# Properties predicted by machine learning (not simulated directly)

## non-crystalline Ge16Pb21Te63
ML-r2SCAN+rVV10 results
remark: a learned potential made the glass
tensile modulus: 22.4 GPa

## non-crystalline Hf0.33Y0.3Al0.27B0.1O1.665
ML-r2SCAN+rVV10 results
remark: a learned potential made the glass
tensile modulus: 128 GPa

## non-crystalline B50C34N16 (density 2.160 g/cm³)
ML-r2SCAN+rVV10 results
remark: a learned potential made the glass
tensile modulus: 225 GPa

## a-Ca24Si15Ti61
ML-r²SCAN results
remark: a learned potential made the glass; the modulus is about 15% above a fully relaxed glass's
tensile modulus: 61 GPa

## non-crystalline ZrAlScOxNy (Zr:Al:Sc = 81:13:6, O:N = 83:17)
ML-r2SCAN+rVV10 results
remark: a learned potential made the glass
tensile modulus: 146 GPa

## non-crystalline Mg55N11Si34
ML-r²SCAN results
remark: a learned potential made the glass; the modulus is about 15% above a fully relaxed glass's
tensile modulus: 73 GPa

## non-crystalline Ga0.47Zr0.21Si0.19W0.13O1.895
ML-r2SCAN+rVV10 results
remark: a learned potential made the glass
tensile modulus: 79 GPa

## amorphous La67Si33 oxide
ML-r2SCAN+rVV10 results
remark: a learned potential made the glass
tensile modulus: 78 GPa

## amorphous In58Sn32Al10 oxide
ML-r2SCAN+rVV10 results
remark: a learned potential made the glass
tensile modulus: 117 GPa

## amorphous P69Mo25Hf6 oxide
ML-r2SCAN+rVV10 results
remark: a learned potential made the glass
tensile modulus: 54 GPa

## non-crystalline In0.68Ga0.13Si0.11Zn0.08O1.515
ML-r2SCAN+rVV10 results
remark: a learned potential made the glass
tensile modulus: 103 GPa

## amorphous In55Ge7Te23Se15
ML-r2SCAN+rVV10 results
remark: a learned potential made the glass
tensile modulus: 35.5 GPa

## non-crystalline Ta0.54Ge0.46O2.27
ML-r2SCAN+rVV10 results
remark: a learned potential made the glass
tensile modulus: 74 GPa

## non-crystalline As6Ge23In19Se52
ML-r2SCAN+rVV10 results
remark: a learned potential made the glass
tensile modulus: 31.0 GPa

## a-Hf42Sb4Sn13Zr41
ML-r2SCAN+rVV10 results
remark: a learned potential made the glass
tensile modulus: 89 GPa

## non-crystalline As19S49Se32
ML-r2SCAN+rVV10 results
remark: a learned potential made the glass
tensile modulus: 11.7 GPa

## a-B19Fe63Ni18
ML-r²SCAN results
remark: a learned potential made the glass; the modulus is about 15% above a fully relaxed glass's
tensile modulus: 164 GPa

## non-crystalline PTiOxNy (P:Ti = 72:28, O:N = 74:26)
ML-r2SCAN+rVV10 results
remark: a learned potential made the glass
tensile modulus: 90 GPa

## non-crystalline Ga0.76Al0.14Lu0.1O1.5
ML-r2SCAN+rVV10 results
remark: a learned potential made the glass
tensile modulus: 118 GPa

## a-Co69Mo6Ni25
ML-r²SCAN results
remark: a learned potential made the glass; the modulus is about 15% above a fully relaxed glass's
tensile modulus: 156 GPa

## amorphous Zr69N31
ML-r²SCAN results
remark: a learned potential made the glass; the modulus is about 15% above a fully relaxed glass's
tensile modulus: 143 GPa

## non-crystalline Ga7Nb46Se23Sn24
ML-r2SCAN+rVV10 results
remark: a learned potential made the glass
tensile modulus: 78 GPa

## non-crystalline Nb0.41Hf0.37Si0.14Al0.08O2.165
ML-r2SCAN+rVV10 results
remark: a learned potential made the glass
tensile modulus: 94 GPa

## non-crystalline Te0.6S0.3P0.1
ML-r2SCAN+rVV10 results
remark: a learned potential made the glass
tensile modulus: 17.7 GPa